Compound & Space group & Case & Theory & Remark & Result \\
\hline
intermetallic LaScAu & P-62m & - & ML-r²SCAN & - & ρ$_{0λ}$ along the best axis 16.3 ×10⁻¹⁶ Ω m² \\
ordered K$_{0.5}$Na$_{0.5}$Cr$_5$O$_8$ & P-1 & - & ML-r2SCAN+U & - & elastic constant C$_{12}$ 103 GPa \\
Cs2Mo(IO3)6 & R-3 & - & ML-r²SCAN & - & hydrostatic pressure coefficient of the energy gap -25 meV/GPa \\
calcium lanthanum copper telluride CaLaCuTe$_3$ & P2$_1$/m & - & ML-r2SCAN+rVV10 & - & predicted dE_g^dir/d ln V 1.23 eV \\
yttrium gallium sulfide YGaS$_3$ & Ama2 & - & ML-r2SCAN+rVV10 & - & elastic constant C$_{13}$ 17 GPa \\
Y2Tm4Se3S6 & Cm & - & ML-GW (G0W0@r2SCAN) & 4f levels left out & predicted fundamental gap including spin–orbit effects 2.83 eV \\
PrCo2Ge2 & I4/mmm & - & ML-r²SCAN & - & average interband contribution to Im(ε) in the 800–2500 nm range 24.3 \\
strontium chromium oxide Sr$_3$Cr$_2$O$_8$ & C2 & - & ML-r2SCAN+U & - & hydrostatic pressure coefficient of the energy gap -4 meV/GPa \\
cobalt magnesium oxide Co$_2$MgO$_4$ & C2/m & - & ML-r²SCAN & - & effective longitudinal optical phonon frequency 73.8 meV \\
platinum silicide Pt$_5$Si & Cm & - & ML-r²SCAN & - & root-mean-square Fermi velocity 4.14 ×10⁵ m/s \\
Fm-3m VN(100) on F-43m AgI(110), fit 2 & - & - & ML-r2SCAN+rVV10 with HSE06 band edges & this method failed a lab check & E$_F$ − E$_v$ at the interface 1.62 eV \\
hafnium lanthanum phosphide HfLaP$_2$ & P-6m2 & - & ML-r²SCAN & - & cohesive energy (E$_{coh}$) 5.77 eV/atom \\
Br4 I2 Pd1 Rb2 & I4/mmm & evaluated at temperature T = 300 K & ML-r2SCAN+rVV10 & - & phonon thermal diffusivity 0.363 mm²/s \\
lanthanum titanium germanide LaTiGe & I4/mmm & - & ML-r²SCAN & - & ħω_p (intraband, unscreened) 2.18 eV \\
TaTi2Nb6V3B8 & R3m & - & ML-r²SCAN & - & Debye characteristic temperature 693 K \\
platinum palladium boride Pt$_2$PdB & R-3m & - & ML-r²SCAN & - & ρλ product along the least favorable axis 12.8 ×10⁻¹⁶ Ω m² \\
nickel gold fluoride NiAuF$_5$ & C2/c & - & ML-r2SCAN+U & - & relative change in magnetic moment per unit volumetric strain, (dM/M)/(dV/V) -0.03 \\
YB$_{12}$(110)/ThRh$_3$(111) interface & - & - & ML-r2SCAN+rVV10 & - & Φ(YB$_{12}$) − Φ(ThRh$_3$) 1.27 eV \\
intermetallic Cs$_5$Cd$_2$In$_{11}$ & Amm2 & - & ML-r²SCAN & - & v$_t$ 1.43 km/s \\
hafnium oxide Hf$_6$O & P-31c & - & ML-r²SCAN & - & arithmetic mean of the phonon frequencies 164 1/cm \\
calcium lanthanum hydride Ca$_9$La$_2$H$_{24}$ & Immm & - & ML-r²SCAN & - & theoretical minimum κ$_L$ 1.50 W m-1 K-1 \\
calcium yttrium nickel germanide Ca$_2$Y$_6$Ni$_3$Ge$_{12}$ & Pm & - & ML-r²SCAN & - & imaginary part of the interband dielectric function at 1 eV 22.4 \\
Ce3Y2Mn3Si2Ni3 & Pbcm & - & ML-r²SCAN & - & spin polarization ratio at the Fermi level 8 % \\
CsNdHf$_2$SIBr$_9$ & P-1 & temp. 300 K & ML-r2SCAN+rVV10 & - & 50% quantile of the κ$_L$-weighted phonon frequency distribution 19.8 1/cm \\